Ac8La4W9S3 (Cmmm) was studied in ML-GGA-PBEsol, where its room-temperature resistivity equals 110 μΩ cm. Within ML-r²SCAN, a neutral S vacancy in YBeInS4 (P-6) (S-rich) is found to have a defect formation enthalpy ΔHf of 2.15 eV. Within an ML model of a learned potential, a-Ge₁₄Se₇₅Si₁₁ is found to have a density of 3.65 g/cm3. CsRbIn₂S₄ (C2/c) was studied in ML-HSE, where its predicted band-gap energy equals 3.20 eV. Within ML-r²SCAN, Pu₂Ti₂O₅S₂ (I4/mmm) is found to have a bare plasma frequency ωpl of 0.40 eV. Within ML-r2SCAN+rVV10, Ca(001) on NiGe(210) (MnP structure) (remark: this method failed a lab check) is found to have a reversible work per unit area to separate the interface into two free surfaces of 2.20 J/m². BaZnO₂(101̄0) [P3₁21] covered by Hf(0001) [P6₃/mmc] was studied in ML-r2SCAN+rVV10 with HSE06 band edges (remark: this method failed a lab check), where its electron barrier height equals 0.69 eV. Be5Te3Se2 (C2) (temperature: 300) was studied in ML-r2SCAN+rVV10, where its isotope-pure κph at T = 300 K, averaged over directions (BTE, r2SCAN) equals 54 W/mK.